A fitted model's guesses (not simulated directly):

AlPtAgO4(110) surface [Imma] (from the bulk band edges) was studied in ML-r²SCAN, where its ionization energy equals 5.46 eV.

AcTlAs2(0001) surface [R-3m] (from the bulk band edges) was studied in ML-r²SCAN+rVV10, where its ionization energy equals 4.16 eV.